{"compound": "Mg2CuIn2", "space_group": "Ibam", "method": "ML-DFT (r2SCAN)", "smallest eigenvalue of the unscreened plasma frequency tensor [eV]": 5.6}
{"compound": "Ca2GeN2", "space_group": "Cmce", "method": "ML-DFT (r2SCAN)", "smallest eigenvalue of the unscreened plasma frequency tensor [eV]": 0.4}